CePS4 (space group I41/acd, #142), antisite S on the P sublattice | ML-hybrid DFT (HSE06) (remark: further charges may be stable) | acceptor ionization energy (-/0): 1.53 eV
C5H9DyN2O8 (space group C2221, #20), O-site vacancy | ML-hybrid DFT (HSE06) (remark: further charges may be stable; 4f levels left out) | acceptor ionization energy (-/0): 5.68 eV
GeAs3 (space group C2/m, #12), Te replacing As | ML-DD-RSH-CAM (remark: further charges may be stable) | acceptor ionization energy (-/0): 0.98 eV
Ga2CaAs2 (space group R-3m, #166), H interstitial defect | ML-r2SCAN with HSE06 band edges (remark: further charges may be stable) | acceptor ionization energy (-/0): 0.00 eV
Cd3Se2S (space group Cc), Se on S's site | ML-DD-RSH-CAM (remark: further charges may be stable) | acceptor ionization energy (-/0): 2.54 eV
Mg10Zn6Cd5Ni4S25 (space group P21), Cr on Mg's site | ML-hybrid DFT (HSE06) (remark: further charges may be stable) | acceptor ionization energy (-/0): 2.28 eV
AlSn2As3 (space group C2/m, #12), Si replacing As | ML-hybrid DFT (HSE06) (remark: further charges may be stable) | acceptor ionization energy (-/0): 0.05 eV
NdSbO4 (space group P21/c), N on O's site | ML-hybrid DFT (HSE06) (remark: further charges may be stable; 4f levels left out) | acceptor ionization energy (-/0): 2.11 eV
Pu2O2S (space group P-3m1, #164), antisite Pu on the O sublattice | ML-hybrid DFT (HSE06) (remark: further charges may be stable) | acceptor ionization energy (-/0): 1.44 eV
Te2SeO7 (space group Pmn21, #31), P replacing O | ML-hybrid DFT (HSE06) (remark: further charges may be stable) | acceptor ionization energy (-/0): 2.30 eV
Sn3Ba4O10 (space group I4/mmm, #139), Rb replacing Ba | ML-r2SCAN with HSE06 band edges (remark: further charges may be stable) | acceptor ionization energy (-/0): 0.73 eV
SrSe (space group P63mc, #186), Se-site vacancy | ML-r2SCAN with HSE06 band edges (remark: further charges may be stable) | acceptor ionization energy (-/0): 3.51 eV
LiAsF6 (space group R-3, #148), Zn replacing As | ML-hybrid DFT (HSE06) (remark: further charges may be stable) | acceptor ionization energy (-/0): 2.77 eV
GaTaO4 (space group Cmcm), Ga vacancy | ML-r2SCAN with HSE06 band edges (remark: further charges may be stable) | acceptor ionization energy (-/0): 1.35 eV
CuInSiS4 (space group I-4), F on S's site | ML-r2SCAN with HSE06 band edges (remark: further charges may be stable) | acceptor ionization energy (-/0): 1.93 eV
In3As2P (space group P3m1, #156), Pd replacing P | ML-hybrid DFT (HSE06) (remark: further charges may be stable) | acceptor ionization energy (-/0): 0.45 eV